1. P-3m1 Sm2O2S(01-11) on I-42d CuInSe2(110): ML-r2SCAN+rVV10 (remark: this method failed a lab check) work of separation (WoS) 0.62 J/m²
2. Pnma Ni3B(010) on Pmc21 AlGaN2(110) [wurtzite (10-10)]: ML-r2SCAN+rVV10 (remark: this method failed a lab check) work of separation (WoS) 3.12 J/m²